Values estimated by a neural network for possibly hypothetical materials

Bi2Ba2O5 (P2_1/c, No. 14), Pt_Bi, at the allowed chemical potentials that minimize its formation energy by ML-r²SCAN with HSE06 band edges (remark: further charges may be stable) => formation energy with Fermi level in mid gap 1.6 eV
MgCd2ZnSe4 (I-4), La on Mg's site by an ML model of the study of a defect (r²SCAN+rVV10, against HSE06's band edges, with one trapped carrier's self-interaction removed) (remark: further charges may be stable) => defect's formation energy in mid-gap, under the growth that favours it 1.0 eV